Learned estimates of DFT results for known or invented materials (not first-principles results).

[ML-DFT-r2SCAN] a-SiO2–HfPt interface (remark: a learned potential made the glass): unrelaxed work of separation = 2.16 J m-2
[ML-DFT-r2SCAN] a-Al2O3–crystalline RuSi interface, with 2 interfacial O atoms per nm² (remark: a learned potential made the glass): unrelaxed work of separation = 1.93 J m-2
[ML-DFT-r2SCAN] Au3Nb on amorphous Al2O3 (remark: a learned potential made the glass): unrelaxed work of separation = 0.67 J m-2
[ML-DFT-r2SCAN] a-Al2O3–crystalline Zr3TiN4 interface, with 4.5 interfacial O atoms per nm² (remark: a learned potential made the glass): unrelaxed work of separation = 4.34 J m-2